Estimates, from a fitted model

Columns: ML-estimated shear modulus [GPa]; ML-estimated bulk modulus [GPa]; ML-estimated mean atomic volume [Å³ per atom]; ML-estimated melting point [kelvins]; ML-estimated Debye temperature [kelvins]
LiIrV is 66, 140, 13.8, 1581, 337
Be$_2$CO$_4$ is 56, 100, 9.4, 1305, 731
Ho2Zr2O7 (C2/m) is 91, 170, 13.1, 2510, 512
H$_{0.01}$Ga$_{0.99}$ is 35.3, 59, 19.4, 312, 306
Si6P is 63, 90, 19.4, 1430, 581
ZnGdGe (P6/mmm) is 52, 75, 21, 1670, 306
CdLu is 32.6, 68, 24, 1484, 210
Zr$_{2.3}$Ni$_2$Sn$_{0.7}$ is 59, 140, 17.4, 1678, 332
Na$_4$MgSn$_2$Se$_6$ is 15.1, 29, 25, 966, 209
CuBa$_2$Te$_3$ is 18.0, 34, 34, 1406, 177
dysprosium oxyfluoride is 72, 140, 13.2, 2429, 403
BaNa$_2$S$_2$ is 22.6, 35, 26, 1566, 290
Si2Ta2O is 112, 210, 14.0, 2176, 412
Tm2CuB8O16 (Pbam) is 72, 130, 9.6, 1444, 612
Li$_3$Cd$_8$Ge$_2$Au$_3$S$_{18}$ is 17.5, 46, 23, 1123, 220
Ti$_{0.85}$Yb$_{0.15}$B$_{1.97}$ is 213, 230, 9.0, 3031, 971
Ba$_{0.92}$Ni$_4$Sb$_{8.34}$Sn$_{3.66}$ is 43.0, 79, 24, 1088, 264
B$_{0.995}$Co$_{0.005}$HO$_2$ is 22.6, 27, 8.9, 568, 484
Nb$_{0.9}$Ni$_{0.1}$ is 53, 190, 17.4, 1961, 303
Sn0.98S0.02 (I41/amd) is 18.7, 52, 27, 519, 193
Al2CaNd2Te7 is 20.1, 37, 32, 1271, 196
Ti6Mn23 is 78, 130, 13.0, 1484, 446
Sc2Ge2O2.8Se4.2 is 20.9, 40, 21, 1190, 239
platinum(II) bromide is 8.7, 19, 27, 677, 123
Ca0.8Eu0.2O0.96 (Fm-3m) is 70, 110, 14.7, 2430, 510
Zr$_3$SiC$_2$ is 123, 170, 14.8, 2744, 595
SnSiS (Cmcm) is 26.2, 46, 22, 889, 277
FeB$_6$ is 200, 240, 7.1, 1943, 1107
Y3SbO6 is 49.6, 110, 14.8, 1934, 401
Si3BAgO8 is 46.8, 80, 11.9, 1270, 522
Cu$_2$Y$_2$GeS$_7$ is 32.0, 70, 20, 1328, 316
chlorine pentafluoride is 5.1, 8, 15.0, 163, 184